A fitted model's guesses for possibly hypothetical materials:

Task: estimate the ML-r2SCAN with hybrid band edges result for the Hf<sub>0.6</sub>Pr<sub>0.4</sub>O<sub>1.31</sub>N<sub>0.33</sub>/1L WS<sub>2</sub> interface (remark: a learned potential made the glass; this method failed a lab check; 4f levels left out).
Answer: band offset CBM(Hf<sub>0.6</sub>Pr<sub>0.4</sub>O<sub>1.31</sub>N<sub>0.33</sub>) − CBM(WS<sub>2</sub>) 2.6 eV

Q: What does ML-DFT (r2SCAN) give for the (110) Cu<sub>2</sub>TaO<sub>3</sub> surface (space group P2/c, no. 13)?
A: The electron work function is 4.4 eV.

Q: What does an ML model of the study of adsorption in HSE06+D4 (starting from r2SCAN's structures) give for the (0001) ZrTiGeO<sub>6</sub> surface (space group P321, no. 150)?
A: The H* adsorption energy ΔE<sub>ads</sub> (hybrid DFT, HSE06+D4) is -0.1 eV.

Q: What does ML-r2SCAN+rVV10 give for P-3m1 CaI2(0001) on Pnnm OsAs2(010) (remark: this method failed a lab check)?
A: The work of interfacial separation is 0.2 J/m2.

Q: What does an ML model of a learned potential give for amorphous Si<sub>0.5</sub>Y<sub>0.41</sub>Ti<sub>0.09</sub>O<sub>1.79</sub>?
A: The ρ is 3.6 g/cm³.

Task: estimate the ML-r2SCAN with HSE06 band edges result for the Rh<sub>3</sub>Se<sub>8</sub>/diamond (111) interface (remark: this method failed a lab check).
Answer: Schottky barrier Φ<sub>n</sub> 3.9 eV

Task: estimate the ML-r2SCAN+rVV10 result for the (10-10) Zr<sub>3</sub>Ti<sub>2</sub>Au<sub>3</sub> surface (space group P6<sub>3</sub>/mcm, no. 193).
Answer: electron work function 4.2 eV

Task: estimate the ML-DFT (r2SCAN) result for Lu<sub>3</sub>Sc<sub>3</sub>Mn<sub>2</sub>Cu<sub>2</sub> (space group P4/mmm, no. 123).
Answer: Drude plasma energy ħΩ_p 3.1 eV

Q: What does ML-DFT (r2SCAN) give for a dilute Mg solute in Ir (space group Fm-3m)?
A: The solution enthalpy referenced to the pure solute element is -0.8 eV.

Q: What does ML-DFT (r2SCAN) give for the (001) surface of CaSrSn (space group I4/mmm)?
A: The electron work function is 2.5 eV.

Q: What does ML-DFT (r2SCAN) give for amorphous Si40Al26Ti19Y15 oxide (remark: a learned potential made the glass)?
A: The predicted E<sub>gap</sub> (incl. tail states) is 3.3 eV.

Task: estimate the ML-DFT (r2SCAN) result for Al<sub>2</sub>ZrN<sub>3</sub> (space group P6<sub>3</sub>/mmc, no. 194).
Answer: predicted bandgap energy 0.0 eV